Estimates, from a fitted model

RT ML-estimated specific resistance of YbSnB2Ni2 (space group I4/mmm): 61 μΩ·cm